Surrogate-model predictions

## tetragonal W₅Si₃(100) on a tetragonal TiAl(101) substrate
ML-predicted r2SCAN+rVV10 results
W_sep: 3.05 J m⁻²

## cubic ZrRh₃(111) on a rhombohedral CrBr₃(0001) substrate
ML-predicted r2SCAN+rVV10 results
remark: this method failed a lab check: work of separation
W_sep: 0.66 J m⁻²

## Cmcm ZrSi(111) on P4/nmm LaOBr(001)
ML-predicted r2SCAN+rVV10 results
remark: this method failed a lab check: work of separation
W_sep: 0.47 J m⁻²

## WC-type ZrTe(101̄0) on a monoclinic Pd₇Se₂(001) substrate
ML-predicted r2SCAN+rVV10 results
W_sep: 1.45 J m⁻²

## rutile IrO₂(100) on a hexagonal GaN(112̄0) substrate
ML-predicted r2SCAN+rVV10 results
remark: this method failed a lab check: work of separation
W_sep: 2.21 J m⁻²

## monoclinic TiO(201̄) on an orthorhombic YGe₃(010) substrate
ML-predicted r2SCAN+rVV10 results
W_sep: 2.38 J m⁻²

## β-Ta₂N(112̄1̄) on a D022 NbGa₃(101) substrate
ML-predicted r2SCAN+rVV10 results
W_sep: 3.66 J m⁻²

## Pb(111) on top of TaN-terminated ε-TaN-type TaN(0001)
ML-predicted r2SCAN+rVV10 results
remark: this method has passed no lab check, and failed one on pairs that react
W_sep: 1.08 J m⁻²

## Ti(0001) on top of PbWO₄(101)
ML-predicted r2SCAN+rVV10 results
remark: this method failed a lab check: a work of adhesion's change between two substrates
W_sep: 2.35 J m⁻²

## fcc Pd(110) on an orthorhombic Ba₂ZnAs₂(110) substrate
ML-predicted r2SCAN+rVV10 results
remark: this method failed a lab check: work of separation
W_sep: 2.24 J m⁻²

## Fd-3m LiZn(100) on P63/mmc Tc(10-11)
ML-predicted r2SCAN+rVV10 results
W_sep: 3.15 J m⁻²

## orthorhombic ZrGe₂(010) on a cubic ZrB₁₂(100) substrate
ML-predicted r2SCAN+rVV10 results
W_sep: 3.37 J m⁻²